{"compound": "tetragonal YCuOCr", "space_group": "P4/nmm", "method": "ML-DFT (r2SCAN)", "phonon cutoff frequency [1/cm]": 546}
{"compound": "trigonal CsCrPb2Br8", "space_group": "P-3", "method": "ML-r2SCAN+U+rVV10 shifted to the HSE06 gap", "estimated energy difference ΔE (absorption onset minus band gap) [eV]": 0.150}